Values estimated by a neural network for possibly hypothetical materials (not calculations):

Calculations on the (0001) facet of AuNi3Si6 in R-3m, no. 166 with ML-DFT-r2SCAN yield a surface energy of 1.25 J/m2.

Calculations on the (13-1) facet of AgHf in C2/c, no. 15 with ML-DFT-r2SCAN yield a surface energy of 1.58 J/m2.

Calculations on the (111) facet of GaY3Te6 in Cmc21, no. 36 with ML-r2SCAN+rVV10 yield a surface energy of 0.51 J/m2.

With ML-DFT-r2SCAN, we obtain for the (221) facet of Au5Pt4P in Cmmm, no. 65 a surface energy of 1.09 J/m2.

Calculations on the (11-20) surface of NaYIr6Ag2B2 in P6/mmm with ML-DFT-r2SCAN yield a surface energy of 1.75 J/m2.

Calculations on the (01-12) facet of RuTi2Sc2 in R-3m, no. 166 with ML-DFT-r2SCAN yield a surface energy of 1.54 J/m2.

With ML-r2SCAN+rVV10, we obtain for the (102) surface of Y3ThTi2Sb3As3 in Pmm2 a surface energy of 1.18 J/m2.

Calculations on the (110) facet of Zn2CuTi in P4/mmm, no. 123 with ML-DFT-r2SCAN yield a surface energy of 1.75 J/m2.

Calculations on the (012) surface of Mg5Al7 in Pmm2 with ML-DFT-r2SCAN yield a surface energy of 0.79 J/m2.

With ML-DFT-PBEsol, we obtain for the (101) facet of CuC2 in I4/mmm, no. 139 a surface energy of 0.42 J/m2.

Calculations on the (21-30) facet of Na2ZnBIr3Ru3 in P-62m, no. 189 with ML-DFT-r2SCAN yield a surface energy of 1.41 J/m2.

Calculations on the (011) facet of CaF2 in Pnma, no. 62 with ML-r2SCAN+rVV10 yield a surface energy of 0.82 J/m2.

With ML-DFT-r2SCAN, we obtain for the (001) facet of Ta4C3 in P4122, no. 91 a surface energy of 2.07 J/m2.

Calculations on the (20-1) facet of Hf4MgSb5 in C2/m, no. 12 with ML-DFT-r2SCAN yield a surface energy of 0.65 J/m2.

With ML-DFT-r2SCAN, we obtain for the (112) facet of Sn2Cu2Ac in I4/mmm, no. 139 a surface energy of 0.90 J/m2.

With ML-DFT-r2SCAN, we obtain for the (31-1) facet of Sn2AuLa2 in C2/m, no. 12 a surface energy of 0.81 J/m2.